The numbers that follow are not calculations or measurements: all are machine-learned estimates of what the specified method would give. Some random noise has been added.

If you need the defect-defect binding energy for one Ga atom in place of a host Te atom with a single Bi atom replacing Mo as its nearest neighbour in monolayer MoTe2 (remark: all defects neutral), ML-HSE06 gives about 0.8 eV.
The short answer is that the ML-HSE06 neutral-pair binding energy (positive when the pair is more stable than its separate neutral parts) for Cr substituting for Sc next to N at an interstitial site in bixbyite Sc2O3 is about 2.1 eV.
According to ML-HSE06, the neutral binding energy (referenced to the two isolated neutral defects, positive if pairing is favoured) for a complex of an extra Zn atom between lattice sites and Ag substituting for Si at nearest-neighbour separation in orthorhombic Si2N2O equals 7.6 eV.
The ML-HSE06 neutral-state binding energy for a defect pair in SnO2 (P42/mnm) with the Co_i defect next to an extra Cl atom between lattice sites is 2.2 eV.
Question: For the Sb-on-W substitution immediately neighbouring one Hf atom in an interstitial position in WSe2 (P63/mmc), what is the pair dissociation energy (energy needed to split the neutral pair into isolated neutral defects) in ML-HSE06? Answer: 2.00 eV.
We report the ML-HSE06 pair binding energy (energy of the isolated neutral defects minus that of the neutral pair) for Se at a site normally held by O immediately neighbouring one Cl atom in an interstitial position in wurtzite ZnO as about 0.3 eV.
In the case of one Co atom adsorbed on the sheet next to an extra Cr atom on the monolayer in monolayer WSe2, the neutral binding energy (referenced to the two isolated neutral defects, positive if pairing is favoured) from ML-HSE06 is about 1.8 eV.
For reference, the ML-HSE06 pair dissociation energy (energy needed to split the neutral pair into isolated neutral defects) for a pair of adjacent defects in polar orthorhombic HfO2 comprising one Cd atom in place of a host Hf atom and Bi occupying one O site is 3.3 eV.
Within ML-HSE06, the pair binding energy for the first-neighbour pair formed by the W_Ti substitutional defect and La occupying one Ti site in SrTiO3 (remark: all defects neutral) comes to 1.3 eV.
For reference, the ML-HSE06 defect-pair binding energy for the first-neighbour pair formed by the Mo interstitial and P at a site normally held by S in zinc-blende ZnS (remark: all defects neutral) is 3.70 eV.
